Approximate values from a learned model for known or invented materials (not first-principles results):

Zr5Ni6Pb5 [Aea2] was studied in ML-DFT-r2SCAN, where its heat of formation equals -0.3 eV atom⁻¹.

Within ML-r²SCAN+rVV10, quasi-harmonic to first order, Ti5In2 [C2/m] is found to have a mean linear thermal expansion coefficient at room temperature from r2SCAN of 10 ×10⁻⁶ K⁻¹.

a-SiO2/a-HfO2 (oxide layer: 75% Ti + 25% Rb) was studied in ML-DFT-r2SCAN (remark: a learned potential made the glass; this method failed a lab check; the HfO2 is largely crystalline), where its threshold-voltage change (ΔV_TH) equals -0.69 V.

Within ML-r²SCAN+rVV10 with HSE06 band edges, the orthorhombic BeSiN2(010)/tetragonal KGa3(110) heterojunction is found to have a valence band step from KGa3 to BeSiN2 of -3.1 eV.